Estimated by a model fitted to DFT

crystal & method & work of separation (WoS) [J/m2] \\
\hline
delafossite PtCoO2(01-12) covered by WC-type ZrTe(10-11) & ML-r²SCAN+rVV10 & 2.87 \\
tetragonal CuAlS2(101) covered by trigonal SnS2(0001) & ML-r²SCAN+rVV10 & 0.26 \\